Surrogate-model predictions

Crystal & Symmetry & System & Method & Result \\
\hline
θ-Al2O3 & - & P_O substitution next to Te on the O site & surrogate HSE06 & binding energy of the +5 complex -0.15 eV \\
SiGe, ordered as zinc blende (the real alloy is random) & - & interstitial Co paired with interstitial F & ML-predicted HSE06 & binding energy of the neutral pair 1.65 eV \\
zinc-blende SiC & - & substitutional Nb on the Si sublattice next to substitutional S on the Si sublattice & surrogate HSE06 & fixed-charge binding energy (q = +3) -0.76 eV \\
diamond & - & C vacancy beside a Ge_C substitution & surrogate HSE06 & association energy for Ge_C(0) + v_C(-1) → Ge_C–v_C(-1) 6.71 eV \\
zinc-blende GaP & - & Se substituting for P paired with interstitial C & estimated HSE06 & binding energy (Fermi level at the conduction band's bottom) 1.22 eV \\
Hf0.5Zr0.5O2 in hafnia's polar orthorhombic form, with Hf and Zr in alternate (001) planes & - & Sr_Zr-W_Hf complex & ML-predicted HSE06 & binding energy for E_F pinned at the host's own trapped hole's level -0.14 eV \\
wurtzite GaN & P63mc & C_N-F_i complex & surrogate HSE06 & E_B (neutral) 1.78 eV \\
beta-Si3N4 & - & Y-on-Si substitution in the first coordination shell of interstitial Si & ML-predicted HSE06 & Fermi-level-dependent binding energy at the conduction band's bottom -0.2 eV \\
alpha-quartz SiO2 & P3221 & complex of one Be atom in an interstitial position and one C atom in an interstitial position at nearest-neighbour separation & surrogate HSE06 & binding energy for Be_i(0) + C_i(-1) → Be_i–C_i(-1) 3.01 eV \\
germanium & - & single Co interstitial as a nearest neighbour of a single Al atom replacing Ge & ML-estimated HSE06 & binding energy of the complex formed via Al_Ge(-1) + Co_i(+1) → Al_Ge–Co_i(0) 0.5 eV \\
monoclinic HfO2 & P21/c & B_Hf-Sr_Hf complex & ML-estimated HSE06 & binding energy of the neutral pair 2 eV \\
wurtzite AlN & - & S on the N site beside As in place of one N atom & ML-predicted HSE06 & complex binding energy with E_F at the valence band's top -0.95 eV \\
alpha-quartz GeO2 & - & first-neighbour pair formed by K on the Ge sublattice and an interstitial Ge atom & ML-estimated HSE06 & binding energy (positive if they attract) (K_Ge(-3) + Ge_i(+2) → K_Ge–Ge_i(-1)) 4.09 eV \\
CuAu-I ordered InGaAs2 & P-4m2 & complex of Fe at a Ga site and interstitial Fe, an ordered alloy & ML-predicted HSE06 & binding energy (positive if they attract) (Fe_Ga(0) + Fe_i(+1) → Fe_Ga–Fe_i(+1)) 0.47 eV \\
beta-Ga2O3 & C2/m & nearest-neighbour pair of one B atom in place of a host Ga atom and Ti occupying one Ga site & estimated HSE06 & energy lowering upon pairing, B_Ga(+1) + Ti_Ga(+1) → B_Ga–Ti_Ga(+2) -0.14 eV \\
crystalline InGaZnO4, with Ga and Zn ordered in rows & - & Ag on Ga's site next to a vacancy of O & ML-predicted HSE06 & complex binding energy, Ag_Ga(0) + v_O(+2) → Ag_Ga–v_O(+2) 0.74 eV \\
MgO & Fm-3m & first-neighbour pair formed by Y occupying one Mg site and Ti on the Mg sublattice & ML-predicted HSE06 & defect-pair binding energy for Ti_Mg(0) + Y_Mg(+1) → Ti_Mg–Y_Mg(+1) 0.23 eV \\
bixbyite Y2O3 & - & complex of Ga replacing an Y atom and substitutional Zn on the Y sublattice & estimated HSE06 & pair binding energy at total charge 0 0.58 eV \\
silicon & - & O at a site normally held by Si directly beside an interstitial Co atom & ML-estimated HSE06 & pair binding energy (O_Si(0) + Co_i(0) → O_Si–Co_i(0)) 1.6 eV \\
rutile SnO2 & - & 1NN complex of Zn on the Sn sublattice with the Cu-on-Sn substitution & ML-predicted HSE06 & binding energy (Fermi level at mid-gap) 0.66 eV \\
rhombohedral LaAlO3 & - & Nb_La substitution paired with a K_i interstitial & surrogate HSE06 & neutral-state association energy 0.94 eV \\
Si2N2O & Cmc21 & single Si vacancy adjacent to interstitial Cu & ML-predicted HSE06 & binding energy in the neutral charge state 6.03 eV \\
zinc-blende InP & - & nearest-neighbour configuration of the Sc_In substitutional defect and the Ba-on-In substitution & ML-estimated HSE06 & binding energy (attraction positive) for Ba_In(+1) + Sc_In(0) → Ba_In–Sc_In(+1) 0.16 eV \\
zinc-blende GaAs & F-43m & Ca_Ga-Ga_As pair & ML-HSE06 & binding energy (attraction positive) for Ca_Ga(-1) + Ga_As(+1) → Ca_Ga–Ga_As(0) 0.72 eV \\
cubic Sc2O3 & - & complex of a C_O substitution and a Co interstitial & surrogate HSE06 & binding energy of the pair in charge state -2 0.79 eV \\
bulk 2H-WS2 & - & Sr in place of one W atom beside substitutional Mg on the W sublattice & ML-HSE06 & binding energy for Mg_W(-1) + Sr_W(-1) → Mg_W–Sr_W(-2) 1.11 eV \\
zircon-type ZrSiO4 & - & nearest-neighbor pair of yttrium on the zirconium site and a calcium atom occupying a silicon site & estimated HSE06 & binding energy (positive if they attract) (Ca_Si(+1) + Y_Zr(-1) → Ca_Si–Y_Zr(0)) 0.5 eV \\
bromellite (BeO) & - & Si in place of one Be atom next to a H interstitial & ML-predicted HSE06 & pair binding energy at total charge +3 -1.62 eV \\
zinc-blende AlAs & - & Ga on the Al site paired with a Zr atom occupying an Al site & ML-estimated HSE06 & binding energy with pair and constituents neutral 0.05 eV \\
zincite (ZnO) & - & Sb_Zn-Y_Zn complex & surrogate HSE06 & charge-conserving binding energy for Sb_Zn(+2) + Y_Zn(+1) → Sb_Zn–Y_Zn(+3) -0.87 eV \\
hexagonal La2O3 & P-3m1 & C_La-Sn_La complex & ML-HSE06 & binding energy (positive if they attract) (between neutral defects) 2.81 eV \\
2H-WSe2 & - & nearest-neighbor pair of interstitial Fe and O substituting for Se & surrogate HSE06 & binding energy at E_F = mid-gap 0.08 eV \\